# Properties predicted by machine learning for possibly hypothetical materials (not simulated directly)

formula  symmetry  functional  result
K3RbC4O8  Pmm2  ML-r2SCAN+rVV10  m_h 5.5 m_0
monoclinic Ba2Ni3F10  #12  ML-r2SCAN+U  m_h 17.9 m_0
NaAgY2O4  P63/mmc  ML-r2SCAN+rVV10, without spin-orbit coupling, averaged at 300 K, over all directions  direction-averaged hole mass 3.6 m_0
AcThPO2  P3m1  ML-DFT (r2SCAN)  m_h 1.31 m_0
monoclinic RbSrScSi3O9  #14  ML-DFT (r2SCAN)  m_h 8.9 m_0
rhombohedral Sr3Hf3Sn6O19  #166  ML-DFT (r2SCAN)  m_h 2.53 m_0
trigonal Rb3PrTa2O8  #164  ML-DFT (r2SCAN)  m_h 6.3 m_0
KPuCl6  C2/m  ML-r2SCAN+rVV10  m_h 4.2 m_0